Estimates for ideal, clean interfaces

| Formula | Theory | W<sub>sep</sub> [J m⁻²] |
|---|---|---|
| P-4m2 AlGaAs2(100) [zincblende (110)] on Pnnm FeP2(010) | ML-estimated r2SCAN+rVV10 | 1.24 |